Machine-learning estimates, not calculations

| Crystal | Theory | Remark | W_sep [J/m2] |
|---|---|---|---|
| Fm-3m YSe(100) on Cc Cu2SiSe3(010) | ML-r²SCAN+rVV10 | this method failed a lab check: work of separation | 1.3 |
| Na(110) on anatase-type TiO2(101) | ML-r²SCAN+rVV10 | this method failed a lab check: a work of adhesion's change between two substrates | 1.13 |
| Ni(111) on N-terminated Ti3AlN(001) | ML-r²SCAN+rVV10 | this method has passed no lab check, and failed one on pairs that react | 3.77 |
| tetragonal Mo5Si3(110)/hexagonal ZrNi3(10-11) interface | ML-r²SCAN+rVV10 | - | 4.94 |
| hexagonal Ti5Si3(10-11)/orthorhombic YSi(010) interface | ML-r²SCAN+rVV10 | - | 2.56 |
| P-6m2 NbN(10-10) on I4/mmm Th2N2Te(101) | ML-r²SCAN+rVV10 | this method failed a lab check: work of separation | 1.07 |
| L12 ScRh3(110)/scheelite-type CaZnF4(101) interface | ML-r²SCAN+rVV10 | this method failed a lab check: work of separation | 1.87 |
| C49 ZrSi2(010)/rock-salt KH(100) interface | ML-r²SCAN+rVV10 | this method failed a lab check: work of separation | 0.73 |
| F-43m ThNiSn(100) on Fm-3m NaBr(100) | ML-r²SCAN+rVV10 | - | 0.43 |
| tetragonal TiGa3(112)/α-MoGe2(001) interface | ML-r²SCAN+rVV10 | - | 2.98 |
| R-3m PtCoO2(0001) on Pm-3m ScPt3(111) | ML-r²SCAN+rVV10 | - | 5.42 |
| tetragonal Nb4N5(100)/tetragonal Sr4P2O(101) interface | ML-r²SCAN+rVV10 | this method failed a lab check: work of separation | 1.42 |
| Pm-3n W(111) on R-3m RbTbSe2(0001) | ML-r²SCAN+rVV10 | this method failed a lab check: work of separation | 0.59 |
| tetragonal Ni2B(211)/orthorhombic Ni2Ge(100) interface | ML-r²SCAN+rVV10 | - | 3.6 |
| I-42d AgAlTe2(110) on P4/nmm BaHBr(001) | ML-r²SCAN+rVV10 | - | 0.28 |
| P42/mnm IrO2(110) on F-43m GaSb(100) | ML-r²SCAN+rVV10 | this method failed a lab check: work of separation | 2.01 |
| orthorhombic Fe3Al2Si4(001)/hexagonal CaAgAs(10-10) interface | ML-r²SCAN+rVV10 | this method failed a lab check: work of separation | 2.21 |
| hexagonal LiO(10-10)/trigonal SrMg2N2(0001) interface | ML-r²SCAN+rVV10 | - | 1.01 |
| hexagonal Ho(10-10)/tetragonal SmSF(001) interface | ML-r²SCAN+rVV10 | this method failed a lab check: work of separation | 2.21 |
| tetragonal NbPd3(001)/CsCl-type NdCd(110) interface | ML-r²SCAN+rVV10 | - | 3.1 |
| B2 VTc(110)/cubic BeS(110) interface | ML-r²SCAN+rVV10 | this method failed a lab check: work of separation | 1.77 |
| L12 ThRh3(111)/SiO2(101) (I-42d) interface | ML-r²SCAN+rVV10 | this method failed a lab check: work of separation | 2.45 |
| tetragonal HfSiS(001)/cubic ZrN(100) interface | ML-r²SCAN+rVV10 | - | 1.34 |
| TiAl(101) on WSi-terminated W5Si3(110) | ML-r²SCAN+rVV10 | this method has passed no lab check, and failed one on pairs that react | 4.14 |